NaBa2ReN4 (space group P21/m), interstitial Ba, in the growth that favours it most by ML-r2SCAN with HSE06 band edges (remark: further charges may be stable) => defect formation energy at mid-gap 1.50 eV
Al4C3 (aluminum carbide) (space group R-3m, no. 166), Mg atom occupying an Al lattice site (Mg_{Al}), at the defect's most favorable μ limit by ML-r2SCAN with HSE06 band edges (remark: further charges may be stable) => defect formation energy at mid-gap 0.37 eV
Ba3O7Zr2 (space group I4/mmm, no. 139), Sc atom occupying a Ba lattice site (Sc_{Ba}), at the defect's most favorable μ limit by ML-r2SCAN with HSE06 band edges (remark: further charges may be stable) => defect formation energy at mid-gap 0.34 eV
Sb2Se3 (antimony selenide) (space group C2/m, no. 12), Sn atom occupying a Sb lattice site (Sn_{Sb}), at the defect's most favorable μ limit by ML-r2SCAN+rVV10 with HSE06 band edges (remark: further charges may be stable) => defect formation energy at mid-gap 0.24 eV